Estimates, from a fitted model

For each compound: ML-estimated lowest direct gap [eV]; ML-estimated formation enthalpy [eV/atom]; ML-estimated Hill shear modulus [gigapascals]; ML-estimated ε_0; ML-estimated atomic volume [Å³]
CsPrWS$_4$ 1.48 -1.50 16 13.7 27.5
Na$_{18}$Sb$_2$C$_3$I$_{8.46}$N$_3$Cl$_{0.54}$ 3.14 -0.80 9 8.1 27.1
SrYAgSe$_3$ 2.45 -1.71 27 14.2 25.3
P3CoSn3 0.65 -0.25 51 32.8 19.91
NaSrN 1.76 -0.38 31 15.2 18.84
CaEr$_2$SnAs$_3$N$_9$ 3.55 -0.51 60 14.9 13.97
La$_6$Mg$_6$Mn$_2$Te$_{17}$ 1.28 -1.35 22 20.2 30.3
YCl$_7$O$_{22}$ 6.95 -0.43 9 5.5 14.91